formula & symmetry & system & method & result \\
\hline
monoclinic CrNa$_2$Cl$_4$ & C2/m, monoclinic & - & ML-r2SCAN+U+rVV10 shifted to the HSE06 gap & predicted absorption onset energy minus bandgap 0.150 eV \\
K3Y2(NH2)9 & R-3c & - & ML-r2SCAN shifted to the HSE06 gap & Abbe coefficient 33.3 \\
ErZrCu2Si4Ir2 & P-3m1 & - & ML-r2SCAN meta-GGA & v$_m$ 3.21 km s⁻¹ \\
tetragonal AuY$_4$TeSe$_2$ & I4$_1$md, tetragonal & - & ML-r2SCAN+rVV10 & imaginary part of the interband dielectric function at 5 eV 7.35 \\
tetragonal AlTaY & P4/nmm, tetragonal & - & ML-r2SCAN meta-GGA & lowest Drude plasma frequency 1.46 eV \\
ZnGaCu2Ni4 & I4mm & - & ML-r2SCAN meta-GGA & LSPR quality factor −ε′/ε″ (λ = 633 nm) 0.54 \\
orthorhombic Sn$_2$Sr$_3$Ge$_2$ & Immm, orthorhombic & - & ML-r2SCAN meta-GGA & ε$_1$ at 633 nm 7.2 \\
monoclinic AuMgCa$_4$ & P2$_1$/c, monoclinic & - & ML-r2SCAN meta-GGA & CIELAB lightness L* 87.9 \\
Zn(0001)/LiCl(110) & - & - & ML-r2SCAN+rVV10 & interfacial separation 3.06 Å \\
orthorhombic Rh$_4$Hf & Imma, orthorhombic & - & ML-r2SCAN meta-GGA & imaginary part of the interband dielectric function at 1 eV 66 \\
orthorhombic manganese germanium nitride (MnGeN$_2$) & Pna2$_1$, orthorhombic & neutral germanium-site vacancy (VGe), germanium chemical potential at its upper limit & ML-r2SCAN meta-GGA & variation of the total magnetic moment 0.00 Bohr magnetons \\
rhombohedral Au$_2$YSb & R3m, rhombohedral & - & ML-r2SCAN meta-GGA & universal anisotropy index A^U 1.33 \\
orthorhombic Ir$_5$Ni$_3$Ga$_2$Zn$_3$La & Pmm2, orthorhombic & - & ML-r2SCAN meta-GGA & longitudinal wave velocity 4.64 km s⁻¹ \\
tetragonal Bi$_2$MgYbCs$_2$ & P-4m2, tetragonal & - & ML-r2SCAN+rVV10 & cohesive energy with SOC 2.35 eV atom⁻¹ \\
cubic Mg$_4$NaBP$_4$ & I-43m, cubic & - & ML-r2SCAN meta-GGA & highest infrared-active longitudinal optical mode frequency 730 cm-1 \\
cubic Hf$_4$MgRh & F-43m, cubic & - & ML-r2SCAN meta-GGA & D(E$_F$) 0.87 per eV per atom \\